Surrogate-model predictions

- wurtzite beryllium monoxide, Hf_i diffusion, doubly positive: surrogate DFT (r2SCAN) migration barrier 1.59 eV